Estimates, from a fitted model

compound | ML-estimated thermal conductivity [W/(cm K)]
MgGeP$_2$: 0.215
Mg$_{0.9679}$Cu$_{0.0321}$O: 0.216
AlSb$_2$Mo: 0.115
Ta$_3$S: 0.0279
Na2PtBr6: 0.0078
AlTe: 0.079
Ni$_3$Si$_2$O$_6$: 0.058
CsK$_2$I$_3$: 0.0117
Yb$_2$Nd$_2$Lu$_2$Si$_6$O$_{21}$: 0.0375
MnFe$_4$As$_2$: 0.0393
Na$_4$Pd$_5$I$_6$Cl$_8$: 0.0087
Sr$_2$SiS$_3$F$_2$: 0.0161
Ag$_{0.8}$Tl$_{0.2}$GaTe$_2$: 0.0082
Si$_2$Ru: 0.168
K$_2$SrZn$_2$Bi$_2$P: 0.0110
YFeS: 0.0337
AgZn$_2$AlSe$_4$: 0.0145
KInO2: 0.059
K2As2S6: 0.0145
Zn0.56Be0.44Se: 0.068
Ca$_{0.61}$Sr$_{0.39}$F$_2$: 0.0409
ZnTe$_{0.03}$Se$_{0.97}$: 0.094
ordered Zn$_2$Sn$_{0.75}$Si$_{0.25}$: 0.229
InAg$_{0.08}$Cu$_{0.92}$S$_2$: 0.0375